None of the values below was calculated or measured; each is a machine-learned estimate of what the named method would yield. Some random noise has been added.

The table lists the ML-HSE06 binding energy (separated minus paired, all defects neutral) for a single As atom replacing Si adjacent to substitutional Fe on the Si site in Si as about 1.7 eV.
In ML-HSE06, the pairing energy (isolated neutral defects minus neutral pair, positive if bound) associated with the nearest-neighbour configuration of a single Se atom replacing Si and interstitial B in SiGe is 0.9 eV.
Evaluating the interstitial-to-cluster binding energy for Li at an interstitial site trapped by a cluster of one Sb substituted next to a vacancy in silicon (remark: all defects neutral) with ML-HSE06 gives 1.1 eV.
ML-HSE06 predicts the incremental binding energy (separate cluster and interstitial minus the combined complex, all neutral) for one Li atom in an interstitial position held at a complex of one vacancy and two Te on adjoining lattice sites in germanium to be 1.5 eV.
We consider Ta at an interstitial site directly beside the Ta-on-Si substitution in SiGe, ordered as zinc blende (the real alloy is random), for which the ML-HSE06 neutral-state binding energy is 1.8 eV.
System: SiGe, ordered as zinc blende (the real alloy is random) with the Fe interstitial sitting right next to Sr occupying one Ge site; functional: ML-HSE06; pair binding energy (neutral charge states, negative if unbound): about 2.59 eV.
For the neutral-state binding energy of Li on the Ge sublattice as a nearest neighbour of W on the Si sublattice in SiGe, ordered as zinc blende (the real alloy is random), ML-HSE06 yields 2.9 eV.
The binding energy for the Li_i defect immediately neighbouring one O atom in place of a host Ge atom in SiGe (remark: all defects neutral), according to ML-HSE06, is 1.5 eV.
Question: For a single Sn2NV defect in germanium, what is the vacancy-dopant cluster binding energy (amount by which the neutral cluster lies below all its isolated neutral parts) in ML-HSE06? Answer: 2.7 eV.
ML-HSE06 interstitial trapping energy (energy before capture minus energy after, neutral charge states throughout) for a vacancy decorated with two As on adjacent substitutional sites in germanium after capturing an interstitial W atom: 2.6 eV.
ML-HSE06 puts the stepwise interstitial binding energy for the complex formed when interstitial F joins a cluster of two Ga substituted next to a vacancy in silicon (remark: all defects neutral) at 2.9 eV.
In this work, the trap binding energy (last interstitial only, all species neutral, positive if trapped) for one Pd atom in an interstitial position bound to the vacancy-dopant cluster BV in Si at the ML-HSE06 level is 3.93 eV.
As for one B atom in place of a host Ge atom and vanadium substituting for Si on neighbouring sites in SiGe (F-43m), the complex binding energy (sum of the two neutral formation energies minus that of the neutral pair) with ML-HSE06 comes out at 1.4 eV.
